formula	symmetry	theory	result
monoclinic Ba8 Ge2 Si1	Pm, No. 6	ML-r²SCAN	average linear thermal expansivity at room temperature 17.2 10⁻⁶/K
tetragonal Ba1 Sn2 Zn2	P4/nmm, No. 129	ML-r²SCAN	average linear thermal expansivity at room temperature 18.0 10⁻⁶/K
rhombohedral Ge4 Hf8 Pd1 Te8	R3̄m, No. 166	ML-r2SCAN, quasi-harmonic to first order	r2SCAN-calculated average linear thermal expansivity at room temperature 11.5 10⁻⁶/K
L21 Ni₂VAl	-	ML-r2SCAN, quasi-harmonic to first order	r2SCAN-calculated average linear thermal expansivity at room temperature 10.9 10⁻⁶/K
tetragonal Ge1 Mn2 O4	P4̄2m, No. 111	ML-r2SCAN, quasi-harmonic to first order	r2SCAN-calculated average linear thermal expansivity at room temperature 3.2 10⁻⁶/K
tetragonal O4 Pd2 Th1	I4₁/a, No. 88	ML-r2SCAN, quasi-harmonic to first order	r2SCAN-calculated average linear thermal expansivity at room temperature 6.4 10⁻⁶/K
Mg6CuAsPd11	Immm	ML-r²SCAN	average linear thermal expansivity at room temperature 14.3 10⁻⁶/K
cubic Al3 Sc1	Pm3̄m, No. 221	ML-r²SCAN	average linear thermal expansivity at room temperature 12.2 10⁻⁶/K